Learned estimates of DFT results for real and hypothetical materials.

* monolayer PtSe2 on TiTe2: ML-r2SCAN+rVV10 ideal work of separation (unrelaxed) 0.3 J/m^2
* Er4VFe3Si6 (0001) surface (R-3m): ML-DFT-r2SCAN surface energy σ 1.7 J/m^2